ML estimates for real and hypothetical materials (not first-principles results):

When AgPd3La4 (Pmm2) is calculated with ML-DFT (r2SCAN), the plasma frequency is 4.01 eV.

We ran an ML model of a dielectric-dependent hybrid + SOC on a SrxCa1−xSnO3 (x = 0.5)/sodium antimonate heterostructure, coherently strained to (001)-oriented BaSn0.5Ge0.5O3 (remark: this method failed a lab check) and found that its electron barrier from the first layer into the second is -1.68 eV.